compound, space group, case, method, vacuum work function [eV]
Co-Ru-In compound Co4Ru12In7, I-43m, (110) face, ML-r2SCAN, 4.52
Ta4Si3 (tantalum silicide), Cmcm, (130) face, ML-r2SCAN, 4.41
YSi3 (yttrium silicide), P63/mmc, (10-12) face, ML-r2SCAN, 3.96
Nb4AsS4(010) slab, Pbam, -, ML-r²SCAN+rVV10, 5.45
Nb2NS2(0001) slab, R-3m, -, ML-r²SCAN+D4, 5.97
Ta-W compound TaW5, Cmmm, (100) face, ML-r²SCAN+rVV10, 4.91
Y-Pd-Zn compound YPd6Zn6, Immm, (101) face, ML-r2SCAN, 4.30
Pt-Sn compound PtSn2, Fm-3m, (111) face, ML-r2SCAN, 4.26